At the ML-HSE06 with spin–orbit coupling level, the junction between Si and In0.25Al0.75As0.9375P0.0625, coherently strained to (001)-oriented Si0.875Ge0.125 (remark: this method failed a lab check) shows a valence band offset of the first layer with respect to the second layer of -0.14 eV.
According to ML-HSE06 with spin–orbit coupling, the junction between Al0.1875Ga0.8125As0.625P0.375 and In0.5Al0.5As0.0625P0.9375, coherently strained to (001)-oriented In0.375Al0.625As (remark: this method failed a lab check) has a valence band offset of the first layer with respect to the second layer of 0.53 eV.